Neither calculated nor measured, every value below is a machine-learned model's estimate of what the named method would find. Some random noise has been added.

Note on the Li-on-Sc substitution and a single Sr atom replacing Sc side by side in bixbyite Sc2O3: binding energy (drop in energy from two distant neutral defects to one neutral pair) with surrogate HSE06 is -0.9 eV.
Within the surrogate HSE06 approximation, the pair stabilization energy (energy saved by combining two neutral defects into a neutral complex) for a pair of adjacent defects in ZnS comprising substitutional As on the Zn site and the Zn interstitial takes the value 2.3 eV.
Within the surrogate HSE06 approximation, the neutral complex binding energy for a pair of adjacent defects in In0.5Ga0.5As, with In and Ga in alternate (001) planes (the real alloy is mostly random) comprising C occupying one As site and Nb occupying one In site takes the value about 1.3 eV.
With the surrogate HSE06 functional, the binding energy (drop in energy from two distant neutral defects to one neutral pair) for a defect pair in LaAlO3 with substitutional Be on the Al site next to an extra Cl atom between lattice sites works out to about 2.23 eV.
